Calculated results with some random noise added

compound & space group & system & method & remark & result \\
\hline
wurtzite BeO & P63mc & F on O's site next to F on O's site & approximate HSE06 & F_O–F_O(-3) may not be converged; F_O–F_O(-4) may not be converged; the host may rearrange around F_O–F_O(-4) & (4-/3-) thermodynamic transition level above the valence band edge 8.59 eV \\
2H-WSe$_2$ & - & Mo$_{W}$–v$_{W}$ complex & approximate HSE06 & at or just beyond a band edge in HSE06 & (0/1+) thermodynamic transition level above the valence band edge 0.1 eV \\
bixbyite In$_2$O$_3$ & No. 206 & Ga$_{In}$–N$_{O}$ complex & approximate HSE06 & the host may rearrange around Ga_In–N_O(+4) & (3+/4+) thermodynamic transition level above the valence band edge 0.71 eV \\
Si-I & - & B$_{Si}$–Mn$_{i}$ complex & approximate HSE06 & at or just beyond a band edge in HSE06 & (1-/0) thermodynamic transition level above the valence band edge 0.92 eV \\